# Output of a DFT surrogate for possibly hypothetical materials (not first-principles results)

an ML model of a dielectric-dependent hybrid + spin-orbit coupling predicts that the KTaₓSb₁₋ₓO₃ (x = 0.25)/LaAlₓIn₁₋ₓO₃ (x = 0.25) interface grown on BaSnO₃(001) (remark: this method failed a lab check) has an electron barrier from the first layer into the second of 3.15 eV. an ML model of a dielectric-dependent hybrid + spin-orbit coupling predicts that the CaZrₓHf₁₋ₓO₃ (x = 0.25)/YScO₃ interface grown on Ba₀.₅Pb₀.₅TiO₃(001) (remark: this method failed a lab check) has an electron barrier from the first layer into the second of 0.71 eV. an ML model of a dielectric-dependent hybrid + spin-orbit coupling predicts that the PbSnO₃/LaScO₃ interface grown on LaScO₃(001) (remark: this method failed a lab check) has an electron barrier from the first layer into the second of 2.57 eV. an ML model of a dielectric-dependent hybrid + spin-orbit coupling predicts that the SrSnO₃/K₀.₅Ag₀.₅Ta₀.₇₅Sb₀.₂₅O₃ interface grown on NdScO₃(001) (remark: this method failed a lab check) has an electron barrier from the first layer into the second of -0.04 eV. an ML model of a dielectric-dependent hybrid + spin-orbit coupling predicts that the β-Al₀.₂₅In₀.₂₅Ga₁.₅O₃/β-(AlₓIn₁₋ₓ)₂O₃ (x = 0.75) interface grown on β-Al₀.₅In₀.₂₅Ga₁.₂₅O₃(2̄01) (remark: this method failed a lab check) has an electron barrier from the first layer into the second of 0.89 eV. an ML model of a dielectric-dependent hybrid + spin-orbit coupling predicts that the β-(AlₓGa₁₋ₓ)₂O₃ (x = 0.75)/β-AlₓIn₁₋ₓGaO₃ (x = 0.5) interface grown on β-Ga₂O₃(2̄01) (remark: this method failed a lab check) has an electron barrier from the first layer into the second of -1.12 eV. an ML model of a dielectric-dependent hybrid + spin-orbit coupling gives K0.5Ag0.5NbO3/La0.5Bi0.5LuO3 on SrTiO3(001) (remark: this method failed a lab check) an electron barrier from the first layer into the second of 1.91 eV. an ML model of a dielectric-dependent hybrid + spin-orbit coupling predicts that the AgNbO₃/PbZrₓTi₁₋ₓO₃ (x = 0.5) interface grown on SrZrO₃(001) (remark: this method failed a lab check) has an electron barrier from the first layer into the second of 1.00 eV. an ML model of a dielectric-dependent hybrid + spin-orbit coupling predicts that the BaZrO₃/SrₓPb₁₋ₓZrO₃ (x = 0.5) interface grown on LaYO₃(001) (remark: this method failed a lab check) has an electron barrier from the first layer into the second of 0.17 eV. an ML model of a dielectric-dependent hybrid + spin-orbit coupling predicts that BiGaO3/SrHfO3 on Ba0.5Ca0.5GeO3(001) (remark: this method failed a lab check) has an electron barrier from the first layer into the second of 1.57 eV. an ML model of a dielectric-dependent hybrid + spin-orbit coupling gives the LaGaO₃/NaTaₓNb₁₋ₓO₃ (x = 0.75) interface grown on NaTa₀.₇₅Nb₀.₂₅O₃(001) (remark: this method failed a lab check) an electron barrier from the first layer into the second of -1.87 eV. an ML model of a dielectric-dependent hybrid + spin-orbit coupling predicts that the CaSnO₃/BaₓPb₁₋ₓTiO₃ (x = 0.5) interface grown on BaZrO₃(001) (remark: this method failed a lab check) has an electron barrier from the first layer into the second of -0.25 eV. an ML model of a dielectric-dependent hybrid + spin-orbit coupling predicts that the β-AlₓIn₁₋ₓGaO₃ (x = 0.5)/β-(AlₓGa₁₋ₓ)₂O₃ (x = 0.125) interface grown on β-Ga₂O₃(2̄01) (remark: this method failed a lab check) has an electron barrier from the first layer into the second of 0.07 eV. an ML model of a dielectric-dependent hybrid + spin-orbit coupling predicts that the CaₓPb₁₋ₓGeO₃ (x = 0.5)/CaHfₓSn₁₋ₓO₃ (x = 0.5) interface grown on BaSnO₃(001) (remark: this method failed a lab check) has an electron barrier from the first layer into the second of 3.47 eV. an ML model of a dielectric-dependent hybrid + spin-orbit coupling gives the Ba₀.₅Ca₀.₅Hf₀.₂₅Ti₀.₇₅O₃/La₀.₅Bi₀.₅Al₀.₂₅In₀.₇₅O₃ interface grown on BaHf₀.₅Sn₀.₅O₃(001) (remark: this method failed a lab check) an electron barrier from the first layer into the second of 1.09 eV. an ML model of a dielectric-dependent hybrid + spin-orbit coupling predicts that the β-(InₓGa₁₋ₓ)₂O₃ (x = 0.125)/β-Y₂O₃ interface grown on β-In₀.₂₅Ga₁.₇₅O₃(010) (remark: this method failed a lab check) has an electron barrier from the first layer into the second of 2.14 eV. an ML model of a dielectric-dependent hybrid + spin-orbit coupling predicts that the LaGaₓY₁₋ₓO₃ (x = 0.25)/LaScO₃ interface grown on LaScO₃(001) (remark: this method failed a lab check) has an electron barrier from the first layer into the second of -0.28 eV. an ML model of a dielectric-dependent hybrid + spin-orbit coupling predicts that La0.5Bi0.5ScO3/KTa0.25Nb0.75O3 on BaTiO3(001) (remark: this method failed a lab check) has an electron barrier from the first layer into the second of -1.65 eV. an ML model of a dielectric-dependent hybrid + spin-orbit coupling gives the LaAlₓSc₁₋ₓO₃ (x = 0.75)/SrSnₓTi₁₋ₓO₃ (x = 0.5) interface grown on SrSnO₃(001) (remark: this method failed a lab check) an electron barrier from the first layer into the second of -1.03 eV. an ML model of a dielectric-dependent hybrid + spin-orbit coupling gives β-Al0.75In0.25GaO3/β-In0.5Ga1.5O3 on β-In0.5Ga1.5O3(010) (remark: this method failed a lab check) an electron barrier from the first layer into the second of -0.84 eV. an ML model of a dielectric-dependent hybrid + spin-orbit coupling gives the β-(AlₓGa₁₋ₓ)₂O₃ (x = 0.625)/β-(AlₓGa₁₋ₓ)₂O₃ (x = 0.75) interface grown on β-Ga₂O₃(2̄01) (remark: this method failed a lab check) an electron barrier from the first layer into the second of 0.18 eV. an ML model of a dielectric-dependent hybrid + spin-orbit coupling predicts that the SrZrₓTi₁₋ₓO₃ (x = 0.75)/BaₓPb₁₋ₓHfO₃ (x = 0.5) interface grown on KTa₀.₇₅Sb₀.₂₅O₃(001) (remark: this method failed a lab check) has an electron barrier from the first layer into the second of -0.07 eV. an ML model of a dielectric-dependent hybrid + spin-orbit coupling gives the β-Al₁.₅In₀.₂₅Ga₀.₂₅O₃/β-Al₁.₂₅In₀.₅Ga₀.₂₅O₃ interface grown on β-Ga₂O₃(010) (remark: this method failed a lab check) an electron barrier from the first layer into the second of -0.57 eV. an ML model of a dielectric-dependent hybrid + spin-orbit coupling predicts that the BaₓSr₁₋ₓTiO₃ (x = 0.5)/KTaO₃ interface grown on BaTiO₃(001) (remark: this method failed a lab check) has an electron barrier from the first layer into the second of 0.11 eV.